Estimates for ideal, clean interfaces

compound; method; remark; result
P63mc InN(10-10) on Pn-3m Cu2O(111); ML-estimated r²SCAN+rVV10; -; interface separation energy 1.75 J/m^2
P63mc MoN(10-10) on Fm-3m KI(100); ML-estimated r²SCAN+rVV10; this method failed a lab check: work of separation; interface separation energy 0.47 J/m^2
Fddd TiSi2(010) on Fm-3m Ni(111); ML-estimated r²SCAN+rVV10; -; interface separation energy 3.93 J/m^2
hexagonal Ti2AlC(0001)/cubic V3Si(111) junction; ML-estimated r²SCAN+rVV10; -; interface separation energy 3.91 J/m^2
orthorhombic Pt2Ge3(100)/tetragonal Ta3B2(100) junction; ML-estimated r²SCAN+rVV10; -; interface separation energy 5.85 J/m^2
cubic Nb(100)/cubic YPtSb(100) junction; ML-estimated r²SCAN+rVV10; this method failed a lab check: work of separation; interface separation energy 2.71 J/m^2
cubic Nb(110)/tetragonal W2B(001) junction; ML-estimated r²SCAN+rVV10; -; interface separation energy 5.7 J/m^2
cubic Li2AgSb(100)/cubic BaSnO3(100) junction; ML-estimated r²SCAN+rVV10; -; interface separation energy 1.88 J/m^2
P6322 Ni3N(0001) on Fd-3m YRh2(111); ML-estimated r²SCAN+rVV10; -; interface separation energy 3.87 J/m^2
Immm LiC(101) on C2/m Ga4GeO8(001); ML-estimated r²SCAN+rVV10; -; interface separation energy 0.87 J/m^2
P-3m1 Co2AlSi2(0001) on P43212 Cu2S(102); ML-estimated r²SCAN+rVV10; this method failed a lab check: work of separation; interface separation energy 1.81 J/m^2
W(110) on LaPO4(001) (monazite structure); ML-estimated r²SCAN+rVV10; this method failed a lab check: a work of adhesion's change between two substrates; work of interfacial separation per unit area 1.12 J/m^2
orthorhombic BaAg2(011)/cubic TiRe(100) junction; ML-estimated r²SCAN+rVV10; -; interface separation energy 2.43 J/m^2
orthorhombic TiSi(210)/cubic Co(111) junction; ML-estimated r²SCAN+rVV10; -; interface separation energy 3.87 J/m^2
Immm K2PtS2(001) on R-3m B(01-12); ML-estimated r²SCAN+rVV10; -; interface separation energy 0.35 J/m^2
P42/mnm IrO2(110) on P63/mmc Mo2GaC(10-10); ML-estimated r²SCAN+rVV10; -; interface separation energy 2.43 J/m^2
orthorhombic CdP2(010)/cubic CaO(100) junction; ML-estimated r²SCAN+rVV10; -; interface separation energy 0.5 J/m^2
Al3Sc(111)/TaN-terminated Ta2N(10−11) (ε-Fe2N structure) interface; ML-estimated r²SCAN+rVV10; this method has passed no lab check, and failed one on pairs that react; work of interfacial separation per unit area 2.52 J/m^2
orthorhombic WP2(010)/hexagonal Ti2GaC(0001) junction; ML-estimated r²SCAN+rVV10; -; interface separation energy 3.83 J/m^2
cubic InTe(110)/orthorhombic Rh2O3(100) junction; ML-estimated r²SCAN+rVV10; this method failed a lab check: work of separation; interface separation energy 1.5 J/m^2
hexagonal CuS(0001)/cubic LaSb(100) junction; ML-estimated r²SCAN+rVV10; -; interface separation energy 1.29 J/m^2
hexagonal MgB2(10-11)/monoclinic MgWO4(010) junction; ML-estimated r²SCAN+rVV10; this method failed a lab check: work of separation; interface separation energy 0.78 J/m^2
AgMg(110)/YVO4(100) (zircon structure) interface; ML-estimated r²SCAN+rVV10; this method failed a lab check: a work of adhesion's change between two substrates; work of interfacial separation per unit area 0.74 J/m^2
trigonal CaMg2As2(10-11)/rhombohedral RbTbS2(10-14) junction; ML-estimated r²SCAN+rVV10; -; interface separation energy 0.67 J/m^2